ML estimates (not simulated directly)

compound  symmetry  functional  G-modulus [GPa]
skutterudite PrOs4As12  -  ML-DFT (r2SCAN)  90
rhombohedral copper magnesium indium sulfide (CuMgIn4S8)  R3m  ML-DFT (r2SCAN)  23.2